Estimates, from a fitted model

For each compound: ML-estimated band gap [electron volts]; ML-estimated total thermal conductivity [W/mK]; ML-estimated volume per atom [Å³ per atom]; ML-estimated Youngs modulus [GPa]; ML-estimated formation enthalpy [eV/atom]
Ag<sub>2</sub>Ti<sub>2</sub>As<sub>2</sub>Se<sub>5</sub>: 0.74, 0.57, 22, 58, -0.66
Ge<sub>0.2</sub>Sn<sub>0.8</sub>S<sub>2</sub>: 2.69, 2.0, 25, 32.3, -0.48
Ga<sub>2</sub>CaP<sub>2</sub>: 1.13, 6.9, 21, 117, -0.83
La0.9Ce0.1P3O9: 7.69, 3.2, 13.8, 77, -2.87
Mg2Ge0.71Si0.29: 0.71, 3.9, 22, 106, -0.33
Cr<sub>3</sub>Ag<sub>2</sub>O<sub>16</sub>Se<sub>3</sub> (space group C2, #5): 1.83, 1.9, 12.8, 70, -1.16
TbNdO3: 4.96, 2.0, 14.8, 176, -3.80
FeSbSe: 0.26, 5.9, 18.1, 202, -0.28
K<sub>3</sub>As<sub>2</sub>H<sub>7</sub>O<sub>10</sub>: 5.30, 1.2, 12.6, 33.4, -1.47
In<sub>2</sub>Cd<sub>3</sub>S<sub>6</sub>: 2.49, 1.9, 24, 46.4, -0.72
Br<sub>0.0134</sub>Ir<sub>0.6566</sub>Se<sub>2</sub>: 0.70, 3.2, 19.9, 125, -0.39
NaC(Te2O5)2: 3.80, 1.0, 14.6, 51, -1.30
La<sub>0.98</sub>InS<sub>0.18</sub>O<sub>2.82</sub>: 3.60, 2.7, 14.7, 152, -2.81
Te0.86Se0.14: 0.51, 1.3, 33, 40.9, -0.04
AuAg<sub>3</sub>Cl<sub>6</sub>: 1.53, 0.46, 24, 19.6, -0.52
Cs<sub>4</sub>Co<sub>0.75</sub>Pb<sub>0.25</sub>I<sub>6</sub> (space group R-3c, #167): 2.74, 0.43, 48, 14.3, -1.39
Pb0.18Si0.6Se0.4S0.82: 2.19, 1.1, 24, 34.9, -0.67
Cs3Bi1.54Sb0.46Br9: 2.48, 0.23, 38, 18.2, -1.34
Rb<sub>3</sub>HW<sub>2</sub>O<sub>8</sub>: 5.20, 1.1, 17.9, 27.4, -2.18
Rb0.9Na0.1Ag2SbS4: 2.26, 0.45, 26, 30.6, -0.46
NiSmRbI<sub>6</sub>: 1.56, 0.56, 40, 15.9, -1.16
MgYAsO: 2.07, 4.4, 18.0, 128, -2.31
Fe<sub>3</sub>P<sub>8</sub>O: 0.38, 12, 13.4, 296, -0.58
Ge<sub>2</sub>Nd<sub>1.8</sub>Sm<sub>0.2</sub>MnS<sub>6</sub>O: 2.31, 1.2, 21, 72, -1.56
BiSnPS<sub>2</sub>: 0.99, 0.9, 25, 42.4, -0.36
SmCsBrSF<sub>7</sub>: 4.49, 0.72, 20, 19.2, -2.70
As1.786Tl0.094Sb0.112S3: 2.17, 1.1, 24, 28.2, -0.19
CsYS<sub>2</sub>N<sub>6</sub>: 3.93, 1.9, 19.3, 35.3, -0.33
Dy<sub>0.58</sub>Lu<sub>0.42</sub>VO<sub>4</sub>: 3.63, 6.6, 13.2, 141, -3.16
Fe<sub>0.7</sub>Mg<sub>0.3</sub>Se: 0.82, 2.9, 21, 52, -0.66
Bi<sub>2</sub>CsF<sub>7</sub>: 4.31, 0.67, 17.9, 47.7, -2.52
BrGdH<sub>2</sub>O<sub>5</sub>: 4.95, 1.4, 12.2, 59, -1.41